# Neural-network predictions for materials that may not exist (not simulated directly)

Compound	Symmetry	Method	Rms Fermi velocity [×10⁵ m/s]
PdIr3S6	R-3	ML-r²SCAN	2.4